Neural-network predictions for real and hypothetical materials (not calculations)

compound & space group & case & method & remark & transition level above valence band (0/-1) [eV] \\
\hline
AgBi3Se5 & C2/m & Bi on Ag's site & ML-HSE06 & further charges may be stable & 0.91 \\
K2Al5Ga5S16 & P-3m1 & As on S's site & ML-r2SCAN+rVV10 with HSE06 band edges & further charges may be stable & 1.13 \\